Surrogate-model predictions

1. Ir2Si (001)/triclinic HfZrO4 (001) [baddeleyite (001)] interface: ML-predicted r2SCAN+rVV10 (remark: this method failed a lab check: work of separation) work of separation 1.64 J/m²
2. Ti3B4 (001)/V3B2 (110) interface: ML-predicted r2SCAN+rVV10 work of separation 4.02 J/m²